According to ML-r2SCAN meta-GGA, tin in gold at 650 K has a free energy of solute segregation to grain boundaries of -0.33 eV. At the ML-r2SCAN meta-GGA level, Sc5TiRu6Au in Im-3m shows an elastic shear modulus of 70 GPa. At the ML-r2SCAN meta-GGA level, FrKCl2F2 in I4mm shows a CBM effective mass of 1.93 m₀. At the ML-r2SCAN meta-GGA level, Ti12BiCN2O2 in Pccm shows an estimated energy band gap of 0.00 eV. At the ML-r2SCAN+rVV10 level, the hexagonal La(0001)/LuS(100) interface (remark: this method failed a lab check) shows an interfacial work of separation of 1.44 J/m2. At the ML-r2SCAN+rVV10 level, monolayer Sb2Te3 on Td-WTe2 shows a work of adhesion W_adh for rigid separation of 0.26 J/m2. According to ML-r2SCAN meta-GGA, largely disordered BaCd on amorphous ZrO2 (remark: a learned potential made the glass) has a work of adhesion Wad for rigid separation of 2.72 J/m2. At the ML-r2SCAN+rVV10 with HSE06 band edges level, monolayer ZrS3 on Nb2CS2 (remark: this method failed a lab check) shows a ΦBn of 1.04 eV. At the ML-r2SCAN+rVV10 level, the Ni3Ge(110)/Nb2AlC(0001) interface (remark: this method failed a lab check) shows an interfacial work of separation of 5.04 J/m2. According to ML-r2SCAN+rVV10, a-S0.49Se0.35Zr0.16 (remark: a learned potential made the glass) has a Young modulus of 19.2 GPa. At the ML-r2SCAN meta-GGA level, a neutral missing gallium atom in Ca3Ag2Ga9 in Pmmn (gallium-rich environment) shows a defect formation enthalpy ΔHf of 0.68 eV. According to ML-r2SCAN meta-GGA, Lu5Si3 on β-Ga2O3(100) has an interfacial energy of -4.70 J/m2. According to ML-r2SCAN meta-GGA, Y8BiSc7O24 in P-1 has a CBM effective mass of 3.3 m₀. According to ML-BEEF-vdW, on RPBE's structures, the (107) surface of Sc4Si2C in I4/mmm has a BEEF-vdW oxygen adsorption energy E_ads of -2.69 eV. At the ML-r2SCAN and r2SCAN+rVV10 level, C18H28CuN14O2Se2 in P-1 shows a clamped-ion dielectric permittivity ε(∞) of 2.89. According to ML-r2SCAN+rVV10 with HSE06 band edges, Ti(0001) on a Ti-terminated PbTiO3(100) substrate has a ΦBn of 0.24 eV. According to ML-r2SCAN+rVV10, LaCuSnSSe2 in Cmcm has an estimated energy band gap of 1.34 eV. At the ML-r2SCAN with HSE06 band edges level, a hydrogen interstitial defect in cubic diamond (carbon) (remark: further charges may be stable) shows a (+1/0) donor level above the valence band of 1.48 eV. At the ML-r2SCAN+rVV10 with HSE06 band edges level, a hexagonal Co(0001) contact to BaMg2Bi2(0001) (remark: this method failed a lab check) shows a ΦBn of 0.20 eV. At the ML-r2SCAN+U level, Rb2Cr4O13 in Pc shows an elastic shear modulus of 7.9 GPa. According to ML-r2SCAN meta-GGA, LaF3 (lanthanum(III) fluoride) in P-3m1 has a static dielectric constant ε0 of 15.2. According to ML-r2SCAN meta-GGA, a-SiO2/a-HfO2 (oxide layer: 50% Al + 50% Ac) (remark: a learned potential made the glass; this method failed a lab check; the HfO2 is largely crystalline) has a Vth change of -0.334 V. At the ML-r2SCAN with HSE06 band edges level, nitrogen at the oxygen position in RbZn2(HPO4)(PO4) in P-1 (optimal growth conditions for forming the defect) (remark: further charges may be stable) shows a formation energy with the Fermi level at midgap of 3.53 eV. At the ML-r2SCAN, quasi-harmonic to first order level, Ta4Ti8V3C14 in R-3m shows an αV/3 at 300 K (r2SCAN) of 5.9 ppm/°C.